Surrogate-model predictions

P-6m2 MoC(10-10) on Fm-3m TaC(100) by estimated r2SCAN+rVV10 → work of separation 2.89 J/m²
monoclinic V₂O₅(001) on top of orthorhombic ZnGeN₂(100) by estimated r2SCAN+rVV10 → work of separation 0.74 J/m²
Ce(111) on top of TiAl-ended Ti₃AlC(001) (antiperovskite structure) by estimated r2SCAN+rVV10 (remark: this method has passed no lab check, and failed one on pairs that react) → work of separation 2.56 J/m²
V(110) on top of MgTiO₃(101̄4) (ilmenite structure) by estimated r2SCAN+rVV10 (remark: this method failed a lab check: a work of adhesion's change between two substrates) → work of separation 2.21 J/m²
PbFCl-type LaSF(001) on top of tetragonal CdSiAs₂(110) by estimated r2SCAN+rVV10 → work of separation 0.77 J/m²
F-43m BeS(100) on Fm-3m NaI(100) by estimated r2SCAN+rVV10 → work of separation 0.36 J/m²
trigonal TiTe₂(0001) on top of orthorhombic BaB₂Se₆(001) by estimated r2SCAN+rVV10 (remark: this method failed a lab check: work of separation) → work of separation 0.25 J/m²
hexagonal Zn(0001) on top of tetragonal TlInSe₂(100) by estimated r2SCAN+rVV10 (remark: this method failed a lab check: work of separation) → work of separation 0.36 J/m²